# Properties predicted by machine learning for materials that may not exist

When the LaInO3–SrxPb1−xHfO3 (x = 0.5) heterointerface, pseudomorphic on BaZrO3(001) is calculated with an ML model of a dielectric-dependent hybrid+SOC (remark: this method failed a lab check), the valence band discontinuity ΔEv (positive if higher in LaInO3) is -0.46 eV.
When YPO4 (100) covered by Cu (111) is calculated with ML-r2SCAN+rVV10 with HSE06 band edges, the Ec − EF at the interface is 3.64 eV.
When Mg2Dy5 (P63/mcm, hexagonal) is calculated with ML-DFT (r2SCAN), the formation energy per atom is -0.02 eV atom⁻¹.
We ran ML-r2SCAN+rVV10 on a (11-20) slab of W2CoTiS6 (P63/mcm, hexagonal) and found that its work function is 5.10 eV.